These calculated values have been blurred a little, so none is exact.

Approximate HSE predicts the association energy (energy cost of separating the pair) for Zn$_{Ga}$ (q = -1) + H$_{i}$ (q = +1) → (Zn$_{Ga}$-H$_{i}$) (q = 0) for the (Zn$_{Ga}$ + H$_{i}$) complex in Ga1 P1 to be 1.11 eV.
Applied to diffusion of Ta-site W via Ta vacancies in WC-type TaN (P$\bar{6}$m2, #187), approximate r²SCAN gives the peak energy of the highest guest-atom jump as 2.0 eV.
For interstitial Fe diffusion in polar orthorhombic HfO$_{2}$ (Pca2$_{1}$, #29, charge state 0, unpaired electrons: 2), the approximate HSE migration energy (E$_{m}$) parallel to [0 0 1] is 2.46 eV.
For Ti migration by the vacancy mechanism in ZnTe (F-43m, zinc-blende, on Zn's site, paired with a vacancy of Zn, charge 0), approximate HSE gives the peak energy of the highest guest-atom jump as 1.59 eV.
Density functional theory with approximate r²SCAN puts the relative energy of the most stable configuration found at 3.38 Å separation (q = -1, closest pair set to zero) for the (C$_{N}$ + C$_{Si}$) complex in beta-Si$_{3}$N$_{4}$ at 1.08 eV.
The table lists the approximate PBE0 (2+/0) thermodynamic transition level above the valence band edge for a C$_{O}$ center in α-Al$_{2}$O$_{3}$ as about 3.93 eV.
The approximate r²SCAN grain boundary segregation free energy for vanadium in Ag at 600 K is -0.14 eV.
Approximate r²SCAN predicts the segregation energy from bulk AlN for P incorporated on the N sublattice at the AlN-on-GaN(0001) interface (2D concentration of 2.85×10¹⁴ atoms per cm²) to be about -1.50 eV.
The entry for thallium substituted for germanium or silicon at the interface of Ge grown on Si(111) (2D concentration of 1.95×10¹⁴ atoms per cm²) records the approximate HSE interfacial segregation energy (Ge bulk reference) as about 0.04 eV.
